# Estimates from a network trained on simulations for materials that may not exist

[ML-HSE] SeO (space group P-1, triclinic): estimated minimum direct band gap with spin-orbit coupling = 2.66 eV
[ML-HSE] La2SeO6 (space group P21/c, monoclinic): estimated minimum direct band gap with spin-orbit coupling = 5.16 eV
[ML-r2SCAN+rVV10] Cs2SbTe3P (space group Ama2): estimated minimum direct band gap with spin-orbit coupling = 1.15 eV
[ML-r2SCAN+rVV10] Zr2AtCl5 (space group Amm2, orthorhombic): estimated minimum direct band gap with spin-orbit coupling = 0.43 eV
[ML-r²SCAN] Gd3ReO8 (space group P21/c): estimated minimum direct band gap with spin-orbit coupling = 1.98 eV
[ML-r²SCAN] CaTeO4 (space group Pbcn): estimated minimum direct band gap with spin-orbit coupling = 3.19 eV
[ML-GW (G0W0 from r2SCAN)] CaTiO3 (space group P4mm, tetragonal): estimated minimum direct band gap with spin-orbit coupling = 4.55 eV
[ML-r2SCAN+rVV10] Sr8Bi3SbTe2 (space group C2): estimated minimum direct band gap with spin-orbit coupling = 1.05 eV
[ML-r2SCAN+rVV10] Cd2Sn3Ge6S20 (space group R3, rhombohedral): estimated minimum direct band gap with spin-orbit coupling = 1.73 eV
[ML-HSE] Gd2YO3BrF2 (space group P-3m1, trigonal): estimated minimum direct band gap with spin-orbit coupling = 5.20 eV
[ML-r²SCAN] La2TeO5 (space group P21/c): estimated minimum direct band gap with spin-orbit coupling = 3.22 eV
[ML-HSE] Na8Hg2Sb4Te3As2 (space group Amm2): estimated minimum direct band gap with spin-orbit coupling = 0.82 eV
[ML-HSE] CsCl-type TlCl: estimated minimum direct band gap with spin-orbit coupling = 2.65 eV
[ML-r2SCAN+rVV10] Te2SnO4 (space group P21): estimated minimum direct band gap with spin-orbit coupling = 1.78 eV
[ML-r²SCAN] InGaAsP (space group R3m): estimated minimum direct band gap with spin-orbit coupling = 0.33 eV
[ML-HSE] CsK4Na2TlCl8 (space group P2/m, monoclinic): estimated minimum direct band gap with spin-orbit coupling = 4.79 eV
[ML-r2SCAN+rVV10] Ag2SrThSe4 (space group P2/m, monoclinic): estimated minimum direct band gap with spin-orbit coupling = 1.40 eV
[ML-HSE] In2SnS4 (space group Cccm, orthorhombic): estimated minimum direct band gap with spin-orbit coupling = 2.23 eV
[ML-r2SCAN+rVV10] Fr3Sb2Cl9 (space group P-3m1): estimated minimum direct band gap with spin-orbit coupling = 2.34 eV
[ML-r2SCAN+rVV10] BiSbO3 (space group P-31c, trigonal): estimated minimum direct band gap with spin-orbit coupling = 2.57 eV
[ML-r2SCAN+rVV10] Tl3I2Cl (space group C2/c, monoclinic): estimated minimum direct band gap with spin-orbit coupling = 2.10 eV
[ML-r²SCAN] K2ZrMo3O12 (space group Cc, monoclinic): estimated minimum direct band gap with spin-orbit coupling = 3.77 eV
[ML-r²SCAN] Hg2VO3(PO4) (space group Cm, monoclinic): estimated minimum direct band gap with spin-orbit coupling = 2.62 eV
[ML-HSE] CdAl2Se4 (space group I-4, tetragonal): estimated minimum direct band gap with spin-orbit coupling = 2.98 eV